Estimated by a model fitted to DFT

silicon, +2 state of vacancy-assisted Sr on Si sites (with V_Si) / surrogate r2SCAN / kinetic barrier to long-range diffusion: 2.46 eV